Estimates, from a fitted model

For each compound: ML-estimated direct bandgap [eV]; ML-estimated formation enthalpy [eV/at.]; ML-estimated average atomic volume [Å³]; ML-estimated band gap [eV]; ML-estimated bulk modulus [GPa]
CsPr2Ag3S5: 2.47 -1.38 24.8 2.17 48.7
Ru0.6Ir0.4S1.95: 1.37 -0.62 15.15 1.27 183
Mg2Os2O7: 0.34 -1.82 10.74 0.16 179
Li2Ni3P3HO12: 4.60 -2.15 9.95 4.94 90
FeN2SeS2Cl5 (P21/c): 2.54 -0.26 24.6 2.33 11.7
SrYbGeB3O9: 3.22 -2.95 10.79 3.82 125
Cs2F6Sn: 8.84 -2.98 19.76 7.80 18.5
Cu3CoTm0.01Sc0.99O6: 1.66 -1.61 10.76 1.52 148
TmAg3Se3: 1.44 -0.81 22.7 1.05 56
Rb2TeC2: 3.14 -0.28 30.0 3.03 20.5
Co0.35Ag0.65InTe2: 0.86 -0.28 31.0 0.87 35.9
Cd0.88Cu0.12O (Fm-3m, #225): 1.63 -1.22 13.10 2.19 143
Co2O3: 1.92 -1.27 8.95 1.51 236
Al4Ge0.95Sn0.05C4: 2.77 -0.14 11.82 2.20 164
Se0.7S0.3Pb: 0.64 -0.50 27.9 0.25 52
Cs2LiBiBr1.62I4.38: 2.58 -1.22 41.4 2.07 12.7
La0.98Nd0.02N0.94: 1.07 -1.59 18.47 1.38 120
Cd0.7Zn0.3O: 2.15 -1.45 12.93 2.61 138
CoSb1.84As0.16: 0.10 -0.18 19.70 0.17 113
Pb0.3Sr0.7Ti0.995Mn0.005O3: 3.53 -3.17 12.11 3.14 146